Rough figures, taken from calculations and perturbed at random

theta-Al₂O₃ in C2/m, #12, N–vacancy defect pair (N_{O}–V_{Al}) | approximate hybrid DFT (HSE06) (remark: N_O–v_Al can rearrange into a lower defect) | binding energy Eb (neutral pair from neutral constituents, positive = bound) 3.88 eV
AlN, Ge–S defect pair (Ge_{Al}–S_{N}) | approximate hybrid DFT (HSE06) | binding energy Eb (Ge_{Al}⁻ + S_{N}⁺ → (Ge_{Al}-S_{N})⁰, positive = bound) 1.07 eV